Surrogate-model predictions

The (Re_Hf + Ba_Hf) complex in monoclinic HfO2 was studied in ML-HSE06 (remark: shallow levels aren't counted), where its E(+/0) - E_VBM equals 2.4 eV.